Surrogate-model predictions

{"formula": "F-43m SiGe(110) on Fm-3m Mg2Sn(110)", "xc": "estimated r²SCAN+rVV10", "work of separation per unit area [J m-2]": 1.43}
{"formula": "film of hexagonal YCu5 (0001) on rhombohedral YI3 (0001)", "xc": "estimated r²SCAN+rVV10", "remark": "this method failed a lab check: work of separation", "work of separation per unit area [J m-2]": 0.31}
{"formula": "film of tetragonal MnPd (001) on cubic Pd13Te3 (100)", "xc": "estimated r²SCAN+rVV10", "work of separation per unit area [J m-2]": 3.54}
{"formula": "I4/mcm Ta5Si3(101) on Fm-3m ZrO2(111)", "xc": "estimated r²SCAN+rVV10", "remark": "this method failed a lab check: work of separation", "work of separation per unit area [J m-2]": 1.75}
{"formula": "film of body-centered cubic W (100) on β-Ta2N (10-10)", "xc": "estimated r²SCAN+rVV10", "work of separation per unit area [J m-2]": 4.78}
{"formula": "film of MgCu2-type HfMo2 (111) on orthorhombic Al4CO4 (110)", "xc": "estimated r²SCAN+rVV10", "remark": "this method failed a lab check: work of separation", "work of separation per unit area [J m-2]": 2.29}
{"formula": "I-43d Y2C3(110) on Fm-3m Co2FeAl(110)", "xc": "estimated r²SCAN+rVV10", "work of separation per unit area [J m-2]": 2.77}
{"formula": "film of scheelite-type CaZnF4 (112) on rhombohedral RbLaS2 (0001)", "xc": "estimated r²SCAN+rVV10", "work of separation per unit area [J m-2]": 0.3}
{"formula": "film of tetragonal MoSi2 (001) on trigonal MgCl2 (0001)", "xc": "estimated r²SCAN+rVV10", "remark": "this method failed a lab check: work of separation", "work of separation per unit area [J m-2]": 0.3}
{"formula": "film of hexagonal Hf5Ge3 (10-10) on MgCu2-type ZrW2 (100)", "xc": "estimated r²SCAN+rVV10", "work of separation per unit area [J m-2]": 4.39}
{"formula": "Cmcm NiB(010) on P-6m2 MoP(0001)", "xc": "estimated r²SCAN+rVV10", "work of separation per unit area [J m-2]": 4.73}
{"formula": "film of trigonal Ag2F (10-10) on zircon-type ZrSiO4 (110)", "xc": "estimated r²SCAN+rVV10", "remark": "this method failed a lab check: work of separation", "work of separation per unit area [J m-2]": 1.23}
{"formula": "film of β-Co (110) on orthorhombic Ca2SiO4 (100)", "xc": "estimated r²SCAN+rVV10", "remark": "this method failed a lab check: work of separation", "work of separation per unit area [J m-2]": 1.17}
{"formula": "film of cubic Pd3Sn (111) on cubic CaS (100)", "xc": "estimated r²SCAN+rVV10", "remark": "this method failed a lab check: work of separation", "work of separation per unit area [J m-2]": 0.91}
{"formula": "film of hexagonal MoTe2 (0001) on SnSe (010) [Cmcm]", "xc": "estimated r²SCAN+rVV10", "work of separation per unit area [J m-2]": 0.4}
{"formula": "film of cubic Ba3SnO (100) on tetragonal WSi2 (110)", "xc": "estimated r²SCAN+rVV10", "work of separation per unit area [J m-2]": 1.8}
{"formula": "film of pyrite-type PdSb2 (100) on orthorhombic Ca2SnO4 (101)", "xc": "estimated r²SCAN+rVV10", "remark": "this method failed a lab check: work of separation", "work of separation per unit area [J m-2]": 0.8}
{"formula": "film of cubic ZnAl2O4 (100) on tetragonal AlInAs2 (112) [zincblende (110)]", "xc": "estimated r²SCAN+rVV10", "work of separation per unit area [J m-2]": 2.05}
{"formula": "P42/mnm RuO2(100) on Fm-3m ZrO2(111)", "xc": "estimated r²SCAN+rVV10", "remark": "this method failed a lab check: work of separation", "work of separation per unit area [J m-2]": 2.07}
{"formula": "Pm-3m TiRe(110) on I4/mmm NbPd3(001)", "xc": "estimated r²SCAN+rVV10", "work of separation per unit area [J m-2]": 5.24}
{"formula": "film of cubic PtAl (110) on cubic SrCl2 (110)", "xc": "estimated r²SCAN+rVV10", "remark": "this method failed a lab check: work of separation", "work of separation per unit area [J m-2]": 0.87}
{"formula": "film of pyrite-type PdSb2 (111) on tetragonal Sr4P2O (101)", "xc": "estimated r²SCAN+rVV10", "remark": "this method failed a lab check: work of separation", "work of separation per unit area [J m-2]": 1.49}
{"formula": "Pt(111) on Al-ended AlB2(0001) (aluminium diboride structure)", "xc": "estimated r²SCAN+rVV10", "remark": "this method has passed no lab check, and failed one on pairs that react", "interface separation energy [J m-2]": 4.84}
{"formula": "film of D03-ordered Fe3Al (110) on tetragonal PrOI (001)", "xc": "estimated r²SCAN+rVV10", "remark": "this method failed a lab check: work of separation", "work of separation per unit area [J m-2]": 0.35}